Estimates from a network trained on simulations for materials that may not exist

[ML-r2SCAN with HSE06 band edges] SrScMgTaO6 (Pc), Ni on Ta's site (remark: further charges may be stable): transition level above valence band (0/-1) = 1.22 eV
[ML-r2SCAN with HSE06's shift] amorphous Nb-Ba-Si-Ti-O (cation ratio Nb:Ba:Si:Ti = 67:18:8:7) (remark: a learned potential made the glass; this method failed a lab check): predicted Tauc gap = 4.31 eV
[ML-r2SCAN] HfCu₄O₄ (P4/mmm), neutral V_O defect, O-rich: defect formation energy = 3.58 eV
[ML-HSE06] YNa₆B₅O₁₂ (C2/c), V_O defect (remark: further charges may be stable): transition level above valence band (+1/0) = 3.23 eV
[ML-r2SCAN with HSE06's shift] amorphous Al46Nb28Si26 oxide (remark: a learned potential made the glass; this method failed a lab check): predicted Tauc gap = 4.55 eV
[ML-r2SCAN] CrHgSeO₆ (C2): mean electron mass = 7.7 m_e
[ML-r2SCAN+rVV10] film of cubic CuBr(110) on trigonal BaZnO₂(10-10) (remark: this method failed a lab check): work of separation = 0.93 J/m²
[ML-HSE06] ordered CuGa₀.₄Al₀.₆O₂ (C2/m), Al_Ga defect (remark: further charges may be stable): transition level above valence band (+1/0) = 0.01 eV